Surrogate-model predictions

crystal	theory	remark	W_sep [J/m²]
P6/mmm YCu5(10-10) on I4/mcm Fe2B(101)	ML-predicted r2SCAN+rVV10	-	3
CaS(100) on CaI2(0001)	ML-predicted r2SCAN+rVV10	-	0.2
Fm-3m PbTe(110) on Pnnm In4Te3(010)	ML-predicted r2SCAN+rVV10	-	0.4
Cu(100) on LuIr2(110)	ML-predicted r2SCAN+rVV10	-	4
Pm-3m LaZn(110) on I41/a SrWO4(001)	ML-predicted r2SCAN+rVV10	this method failed a lab check: work of separation	1
P-3m1 Ti2O(01-11) on Fm-3m TiN(100)	ML-predicted r2SCAN+rVV10	-	2.2
LaMg(100) on orthorhombic CaSnO3(001)	ML-predicted r2SCAN+rVV10	this method failed a lab check: work of separation	3.6
Ti2AlN(0001) on AgInTe2(110)	ML-predicted r2SCAN+rVV10	this method failed a lab check: work of separation	2.5
interface between Ti(0001) and matlockite-structured LaOBr(001)	ML-predicted r2SCAN+rVV10	this method failed a lab check: a work of adhesion's change between two substrates	0.8
NbPd3(112) on Ti2O(01-11)	ML-predicted r2SCAN+rVV10	-	3.6
ScAl3(100) on Hf3Si2(100)	ML-predicted r2SCAN+rVV10	-	3
NbO(100) on Ni3Sn4(100)	ML-predicted r2SCAN+rVV10	-	3.3
Fd-3m Ge(100) on I-42d CuInSe2(101)	ML-predicted r2SCAN+rVV10	-	1.1
TaB2(10-11) on Zr2Si(101)	ML-predicted r2SCAN+rVV10	-	3.4
Cmcm HfSi2(021) on P-3m1 PdTe2(0001)	ML-predicted r2SCAN+rVV10	-	1.1
Nb3Sn(111) on Rb2PbCl6(111)	ML-predicted r2SCAN+rVV10	this method failed a lab check: work of separation	2.4
Cu2GeTe3(121) on TaSe3(001)	ML-predicted r2SCAN+rVV10	-	0.5
I41/amd Mo2N(100) on Pmmm KAuO2(011)	ML-predicted r2SCAN+rVV10	this method failed a lab check: work of separation	2.1
interface between Ir(111) and wolframite-structured InTaO4(−111)	ML-predicted r2SCAN+rVV10	this method failed a lab check: a work of adhesion's change between two substrates	1.3
Ni3Sn4(001) on Zr(10-11)	ML-predicted r2SCAN+rVV10	-	3.3
HgCdTe2(112) [zincblende (110)] on Cu2CdSnTe4(001)	ML-predicted r2SCAN+rVV10	-	0.3
P63/mmc Er(0001) on P63/mcm Ti5Si3(0001)	ML-predicted r2SCAN+rVV10	-	3
TaAs2(10-1) on SrPd5(10-10)	ML-predicted r2SCAN+rVV10	-	2.6
TiSi(001) on CaBr2(010)	ML-predicted r2SCAN+rVV10	this method failed a lab check: work of separation	0.7